{"compound": "a-TaBaLaOx (Ta:Ba:La = 59:22:19)", "method": "ML-r²SCAN with HSE06's shift", "remark": "a learned potential made the glass; this method failed a lab check", "predicted band gap energy by the Tauc method [eV]": 5.08}
{"compound": "KLaZrO4", "space_group": "P-42_1m", "method": "ML-r2SCAN meta-GGA", "predicted band gap Eg [eV]": 4.04}
{"compound": "Zr", "space_group": "P6_3/mmc", "system": "dilute limit of S doping", "method": "ML-r2SCAN meta-GGA", "solution energy relative to the elemental solute [eV]": -1.31}
{"compound": "ScYB2O6", "space_group": "P21/m", "system": "(12-1) surface", "method": "ML-r2SCAN meta-GGA", "E_ads(H) from r2SCAN [eV]": 1.35}
{"compound": "P63/mmc Ti(0001) on Fdd2 Y3Ge5(001)", "method": "ML-r²SCAN+rVV10", "remark": "this method failed a lab check", "ideal work of separation (W_sep) [J/m²]": 3.55}
{"compound": "CoGeTeO6", "space_group": "P-42_1m", "method": "ML-r²SCAN+U", "enthalpy of formation [eV/atom]": -1.42}
{"compound": "a-TiZrO4 on top of InGaP2", "method": "ML-r²SCAN with hybrid band edges", "remark": "a learned potential made the glass; this method failed a lab check", "conduction band offset (CBO, the insulator relative to the semiconductor) [eV]": 0.89}
{"compound": "Cs2Mg3Zn3Sn2Te9", "space_group": "C2/c", "system": "Cs vacancy (V_Cs) diffusion, ion charge: 1, path: the easiest", "method": "ML-r²SCAN+rVV10 on a learned potential's paths", "diffusion barrier [eV]": 0.89}
{"compound": "RaTi2O5", "space_group": "C2", "system": "(10-1) face", "method": "ML-r2SCAN meta-GGA", "γ_surf [J/m²]": 0.90}
{"compound": "Sr4PBr5", "space_group": "C2/m", "method": "ML-r²SCAN+rVV10", "electron effective mass m* [m_e]": 0.52}
{"compound": "Ba3Ta2S7", "space_group": "I4/mmm", "system": "(211) surface", "method": "ML-RPBE", "E_ads of OH (RPBE) [eV]": -1.13}
{"compound": "Co5Ge3Sb3Ru", "space_group": "Pmc2_1", "system": "(310) face", "method": "ML-RPBE", "S adsorption energy (RPBE) [eV]": -1.09}
{"compound": "NbCr", "space_group": "P6_3/mmc", "system": "(0001) face", "method": "ML-r2SCAN meta-GGA", "γ_surf [J/m²]": 2.77}
{"compound": "amorphous Ga5Si83Ge12", "method": "ML-r²SCAN+rVV10", "remark": "a learned potential made the glass", "tensile modulus [GPa]": 99}
{"compound": "fcc Ag", "system": "dilute limit of In doping", "method": "ML-r2SCAN meta-GGA", "solution energy relative to the elemental solute [eV]": -0.28}
{"compound": "Pd15PtSn4", "space_group": "P4/mmm", "method": "ML-r2SCAN meta-GGA", "plasma energy [eV]": 2.39}
{"compound": "amorphous Ge8Sb8S69Te15", "method": "ML-r²SCAN+D3", "remark": "a learned potential made the glass", "E_form [eV/atom]": -0.03}
{"compound": "bilayer Hg(OH)2", "method": "ML-r²SCAN+rVV10", "remark": "this method failed a lab check", "work of adhesion (Wad) [J/m²]": 0.545}
{"compound": "HfO2", "space_group": "Fm-3m", "system": "(110) face, from the bulk band edges", "method": "ML-HSE06 hybrid DFT", "ionization potential [eV]": 6.57}
{"compound": "NbON", "space_group": "C2/m", "system": "(111) face, from the bulk band edges", "method": "ML-HSE06 hybrid DFT", "ionization potential [eV]": 7.13}
{"compound": "Zn3Ta2O8", "space_group": "C2/c", "system": "diffusion of interstitial Zn, ion charge: 2, path: the easiest", "method": "ML-HSE06 on a learned potential's paths", "diffusion barrier [eV]": 0.59}
{"compound": "K4PrBi(IO3)10", "space_group": "C2", "method": "ML-r2SCAN meta-GGA", "modulus of rigidity (G) [GPa]": 18.8}
{"compound": "La(111) on a TiC(001) (rock salt type) substrate", "method": "ML-r²SCAN+rVV10", "remark": "this method failed a lab check", "separation work [J/m²]": 2.39}
{"compound": "InxAl1−xN (x = 0.375)/InxAl1−xN (x = 0.1875) heterojunction on a (0001) GaN substrate", "method": "ML-HSE06 + SOC", "remark": "this method failed a lab check", "valence band discontinuity ΔEv (positive if higher in the first layer) [eV]": 0.34}
{"compound": "FePt3O8", "space_group": "P-1", "system": "(110) face", "method": "ML-RPBE", "E_ads of CH3 (RPBE) [eV]": -0.47}
{"compound": "LiCu3Sn2O6", "space_group": "C2/m", "method": "ML-r2SCAN meta-GGA", "K0 [GPa]": 114}
{"compound": "monoclinic Nb2Se(100) contact to tetragonal ZnGeAs2(110)", "method": "ML-r²SCAN+rVV10 with HSE06 band edges", "remark": "this method failed a lab check", "Schottky barrier to the conduction band [eV]": 0.66}
{"compound": "GdZr18C3Cl45", "space_group": "Cmce", "system": "temperature: 300", "method": "ML-r2SCAN meta-GGA", "directionally averaged lattice thermal conductivity κl at 300 K for a monoisotopic composition (Peierls–Boltzmann equation, r2SCAN) [W/m-K]": 0.84}
{"compound": "hexagonal K3Bi(10-10) on a trigonal Te(10-10) substrate", "method": "ML-r²SCAN+rVV10 with HSE06 band edges", "valence band discontinuity ΔEv (positive if higher in the film) [eV]": 0.18}
{"compound": "Mn3CoSn3Ge4", "space_group": "I-4m2", "method": "ML-r2SCAN meta-GGA", "modulus of rigidity (G) [GPa]": 43.8}
{"compound": "crystalline Pt3Nb/a-ZrO2 gate stack", "method": "ML-r2SCAN meta-GGA", "remark": "a learned potential made the glass; this method failed a lab check", "effective work function [eV]": 4.55}
{"compound": "TlCd(NO2)3", "space_group": "R3", "method": "ML-r2SCAN meta-GGA", "static εr": 10.5}